Within ML-r2SCAN with HSE06's shift, glassy germanium-tellurium-selenium (46 at.% Ge, 45 at.% Te and 9 at.% Se) (remark: a learned potential made the glass; this method failed a lab check) is found to have an estimated Tauc band gap of 0.40 eV.
glassy germanium-phosphorus-tellurium-selenium (14 at.% Ge, 7 at.% P, 7 at.% Te and 72 at.% Se) was studied in ML-r2SCAN with HSE06's shift (remark: a learned potential made the glass; this method failed a lab check), where its estimated Tauc band gap equals 1.48 eV.
Within ML-r2SCAN with HSE06's shift, glassy Si24.5Zn10Al2.6O62.9 (remark: a learned potential made the glass; this method failed a lab check) is found to have an estimated Tauc band gap of 4.84 eV.
Within ML-r2SCAN with HSE06's shift, amorphous Cr42Sc29Al25B4 oxynitride with 22% N (remark: a learned potential made the glass; this method failed a lab check) is found to have an estimated Tauc band gap of 3.65 eV.
amorphous Si50Sn39Zr11 oxide was studied in ML-r2SCAN with HSE06's shift (remark: a learned potential made the glass; this method failed a lab check), where its estimated Tauc band gap equals 4.09 eV.
glassy Si32.3B7.6O28.2N31.9 was studied in ML-r2SCAN with HSE06's shift (remark: a learned potential made the glass; this method failed a lab check), where its estimated Tauc band gap equals 4.99 eV.
Within ML-r2SCAN with HSE06's shift, glassy La45.4O27.9N26.8 (remark: a learned potential made the glass; this method failed a lab check) is found to have an estimated Tauc band gap of 2.60 eV.
Within ML-r2SCAN with HSE06's shift, glassy Al29.4Ba9Na3.6P3.2O38.9N15.9 (remark: a learned potential made the glass; this method failed a lab check) is found to have an estimated Tauc band gap of 4.28 eV.
Within ML-r2SCAN with HSE06's shift, a-(Y$_2$O$_3$)$_{0.538}$(SiO$_2$)$_{0.462}$ (remark: a learned potential made the glass; this method failed a lab check) is found to have an estimated Tauc band gap of 5.83 eV.
glassy TiO2-doped SiO2 (10 mol% TiO2) was studied in ML-r2SCAN with HSE06's shift (remark: a learned potential made the glass; this method failed a lab check), where its estimated Tauc band gap equals 5.22 eV.
amorphous Y70B30 oxide was studied in ML-r2SCAN with HSE06's shift (remark: a learned potential made the glass; this method failed a lab check), where its estimated Tauc band gap equals 5.77 eV.
Within ML-r2SCAN with HSE06's shift, glassy germanium-tellurium-selenium (4 at.% Ge, 13 at.% Te and 83 at.% Se) (remark: a learned potential made the glass; this method failed a lab check) is found to have an estimated Tauc band gap of 1.19 eV.
glassy B14.1K14.1Ti7.9Al7.9O55.9 was studied in ML-r2SCAN with HSE06's shift (remark: a learned potential made the glass; this method failed a lab check), where its estimated Tauc band gap equals 4.85 eV.
Within ML-r2SCAN with HSE06's shift, glassy Si20.3Al12.7B5.4O49.3N12.3 (remark: a learned potential made the glass; this method failed a lab check) is found to have an estimated Tauc band gap of 5.80 eV.
Within ML-r2SCAN with HSE06's shift, glassy arsenic-antimony-selenium (37 at.% As, 23 at.% Sb and 40 at.% Se) (remark: a learned potential made the glass; this method failed a lab check) is found to have an estimated Tauc band gap of 1.06 eV.
glassy B20.6Si11.8Sn4.4O63.2 was studied in ML-r2SCAN with HSE06's shift (remark: a learned potential made the glass; this method failed a lab check), where its estimated Tauc band gap equals 5.48 eV.
glassy arsenic-tellurium-selenium (29 at.% As, 27 at.% Te and 44 at.% Se) was studied in ML-r2SCAN with HSE06's shift (remark: a learned potential made the glass; this method failed a lab check), where its estimated Tauc band gap equals 1.06 eV.
glassy K25.6La24.6O49.7 was studied in ML-r2SCAN with HSE06's shift (remark: a learned potential made the glass; this method failed a lab check), where its estimated Tauc band gap equals 4.02 eV.
Within ML-r2SCAN with HSE06's shift, glassy Si32.4Ca1.4O66.2 (remark: a learned potential made the glass; this method failed a lab check) is found to have an estimated Tauc band gap of 7.61 eV.
Within ML-r2SCAN with HSE06's shift, glassy Si32.6La8.1O23.1N36.2 (remark: a learned potential made the glass; this method failed a lab check) is found to have an estimated Tauc band gap of 4.54 eV.
Within ML-r2SCAN with HSE06's shift, glassy Si31.5Y6.5Ca2.4O28.6N31 (remark: a learned potential made the glass; this method failed a lab check) is found to have an estimated Tauc band gap of 4.72 eV.
glassy Sn20.1La12Zr3.2O64.7 was studied in ML-r2SCAN with HSE06's shift (remark: a learned potential made the glass; this method failed a lab check), where its estimated Tauc band gap equals 3.57 eV.
glassy Zr38.8Al3.8O5.2N52.2 was studied in ML-r2SCAN with HSE06's shift (remark: a learned potential made the glass; this method failed a lab check), where its estimated Tauc band gap equals 2.67 eV.
Within ML-r2SCAN with HSE06's shift, amorphous Si87Ni13 oxynitride with 40% N (remark: a learned potential made the glass; this method failed a lab check) is found to have an estimated Tauc band gap of 4.26 eV.